Values estimated by a neural network for real and hypothetical materials (not calculations):

Nb3Mo/alumina gate stack, with 2 interfacial O atoms per nm² / ML-r²SCAN (remark: a learned potential made the glass; this method failed a lab check) / effective work function (EWF): 4.0 eV
Ga1 Mg1 Rh1 in #216, (310) facet / ML-r²SCAN / surface energy σ: 1.1 J/m^2
hexagonal Al5C3N(0001)/tetragonal tin dioxide (100) / ML-r2SCAN+rVV10 (remark: this method failed a lab check) / work of separation W_sep: 1.3 J/m^2
Al1 Cu1 Ga1 in #99, (102) facet / an ML model of the study of adsorption in HSE06 (starting from r2SCAN's structures) / adsorption energy E_ads of S at the HSE06 level: -1.3 eV
trigonal hafnium disulfide (0001) with a rhombohedral chromia(10-11) overlayer / ML-r2SCAN+rVV10 with HSE06 band edges / Ev(Cr2O3) - Ev(HfS2): -0.6 eV
cubic carbon(110)/cubic HoNiSb(110) / ML-r2SCAN+rVV10 (remark: this method failed a lab check) / work of separation W_sep: 3.2 J/m^2
Ca5 Rb2 Sr2 in #63 / ML-r2SCAN+rVV10 / plasma frequency: 2.1 eV
Br9 Mg1 Rb3 Ru1 in #162 / ML-r²SCAN / electronic part of the relative permittivity at the r²SCAN level: 3.9
AgInTeS in Cc, Al on In's site / ML-r2SCAN+rVV10 with HSE06 band edges (remark: further charges may be stable) / charge-state transition level (0/-) referenced to the VBM: 1.5 eV
Be2Sn2As3P in C2, Al on Sn's site / ML-HSE06 (remark: further charges may be stable) / charge-state transition level (0/-) referenced to the VBM: 0.0 eV
silicon-carbon glass (91 at.% Si and 9 at.% C, 2.312 g/cm3) / ML-r2SCAN+rVV10 (remark: a learned potential made the glass) / Young's modulus: 123 GPa
Cu2 La2 Ni5 Sc6 V5 in #25 / ML-r²SCAN / modulus of rigidity: 34 GPa
Ni1 Si2 Sm1 in #63 / ML-r²SCAN / electrical resistivity at 300 K: 19 μΩ cm
Al2 Au18 Pd1 Rh15 Th3 in #12 / ML-r²SCAN / estimated electronic band gap: 0.0 eV
cubic zirconium nitride (100)/orthorhombic yttrium scandate (100) / ML-r2SCAN+rVV10 with HSE06 band edges (remark: this method failed a lab check) / Schottky barrier height for electrons: 1.8 eV
C10H18CaO5 in P-1 / ML-r2SCAN+rVV10 / hole effective mass: 12 m₀
Ca2 Nb7 V1 in #127 / ML-r²SCAN / electrical resistivity at 300 K: 74 μΩ cm
S in #152, substitutional nitrogen atom (N_S) / ML-HSE06 (remark: further charges may be stable) / charge-state transition level (0/-) referenced to the VBM: 1.3 eV
Ag1 As1 Li5 P3 Sn1 in #14, lithium-site vacancy (V_Li), defect formation energy minimized over growth conditions / ML-r2SCAN+rVV10 with HSE06 band edges (remark: further charges may be stable) / defect formation energy with EF halfway between the VBM and CBM: 0.4 eV
single-layer indium monoselenide/Ti3C2Cl2 interface / ML-r2SCAN+rVV10 / energy per unit area to separate the interface into unrelaxed slabs: 0.2 J/m^2
Ge1 Mg2 Mn1 O6 in #14, at T = 300 K / ML-r2SCAN+U / lattice thermal conductivity κ_pure of isotopically pure material: 8 W/mK
As4 B2 Be2 Cr2 Mn3 O24 in #1 / ML-r2SCAN+U / hole effective mass: 7 m₀
silicon carbide (110) (F-43m) with a rhombohedral calcium stannate (01-12) overlayer / ML-r2SCAN+rVV10 with HSE06 band edges / Ev(CaSnO3) - Ev(SiC): -2.6 eV
Ba2 F8 Hf1 in #62, native fluorine interstitial (F_i), defect formation energy minimized over growth conditions / ML-r2SCAN with HSE06 band edges (remark: further charges may be stable) / defect formation energy with EF halfway between the VBM and CBM: -0.7 eV